A fitted model's guesses for known or invented materials (not calculations).

β-Al$_{0.5}$In$_{0.5}$GaO$_3$–β-AlGaO$_3$ heterointerface, pseudomorphic on β-In$_{0.5}$Ga$_{1.5}$O$_3$(−201) by an ML model of a dielectric-dependent hybrid + spin-orbit coupling (remark: this method failed a lab check) => valence band offset (β-Al$_{0.5}$In$_{0.5}$GaO$_3$ relative to β-AlGaO$_3$) 0.39 eV
NaCaMn2O4 [P-1] by ML-HSE06 => predicted energy band gap 2.47 eV
Nb$_6$VMo$_5$ [Immm] by ML-r2SCAN => predicted energy band gap 0.00 eV
Li$_4$V$_2$O$_7$ [C2/c] by ML-r2SCAN => bulk modulus K 55 GPa
Ga$_{14}$Ge$_7$RuPt$_4$Au$_{42}$(201) surface [Pnma] by ML-r2SCAN => E$_{vac}$ − E$_F$ 4.80 eV
CuScS$_2$ [P3m1] by ML-r2SCAN => high-frequency dielectric constant ε$_∞$ (r2SCAN) 9.3
Ni$_2$ZrRh [P4/mmm] by ML-r2SCAN => room-temperature resistivity 14.5 μΩ cm
Zn$_{0.6875}$Mg$_{0.3125}$S$_{0.625}$Te$_{0.375}$–GaP$_{0.5625}$Sb$_{0.4375}$ heterointerface, pseudomorphic on GaAs$_{0.75}$Sb$_{0.25}$(001) by ML-HSE06 + spin-orbit coupling (remark: this method failed a lab check) => valence band offset (Zn$_{0.6875}$Mg$_{0.3125}$S$_{0.625}$Te$_{0.375}$ relative to GaP$_{0.5625}$Sb$_{0.4375}$) -0.88 eV
AlAs0.9375Sb0.0625/GaAs0.6875Sb0.3125 on InP(001) by ML-HSE06 + spin-orbit coupling (remark: this method failed a lab check) => conduction band offset (GaAs$_{0.6875}$Sb$_{0.3125}$ relative to AlAs$_{0.9375}$Sb$_{0.0625}$) -0.28 eV
LaK2O3 [Cmmm] by ML-r2SCAN+U => bulk modulus K 53 GPa
K2Ge2O5 [P21/c] by ML-r2SCAN => formation energy per atom -1.93 eV per atom
MgHfZrN$_3$(10-1) surface [C2/m] by ML-r2SCAN => γ$_{surf}$ 1.45 J/m2
α-Ta(100)/tetragonal Ta$_5$Ge$_3$(110) by ML-r2SCAN+rVV10 (remark: this method failed a lab check) => ideal work of separation 4.81 J/m2
cubic VH$_2$(111) contact on hexagonal MoTe$_2$(0001), coincidence cell 2 by ML-r2SCAN+rVV10 with HSE06 band edges (remark: this method failed a lab check) => electron barrier height 0.33 eV
Mg4Ta2O9 [P1] by ML-HSE06 => predicted energy band gap 5.83 eV
TlCu$_4$Sb$_5$Te$_6$S$_4$ [P-1], neutral S vacancy (V$_{\mathrm{S}}$), S-rich chemical potentials by ML-r2SCAN => ΔE$_f$ 1.72 eV